Estimates from a network trained on simulations for real and hypothetical materials

ML-r2SCAN+rVV10 with HSE06 band edges predicts that Pm-3m BaZrO3(110) on Cmce P(010) has a barrier height for holes going from the film to the substrate of -2.86 eV. ML-r2SCAN+rVV10 with HSE06 band edges predicts that the AlGaN2(110) [wurtzite (10-10)]/MgGeN2(100) heterointerface, fit 2 has a barrier height for holes going from the film to the substrate of -0.07 eV.